Values estimated by a neural network for real and hypothetical materials (not simulated directly)

Within ML-r2SCAN and r2SCAN+rVV10, TlBr3 (P2_13) is found to have a refraction index of 2.20.
Within ML-r2SCAN+U and HSE06, Ni4Ta2O9 (Pbcn) is found to have a refraction index of 2.14.